Neural-network predictions for known or invented materials.

ML-r²SCAN+rVV10 predicts that the PrB₆(111)/ZrB₂(10-11) interface has a minimum atom–atom distance between film and substrate of 1.74 Å.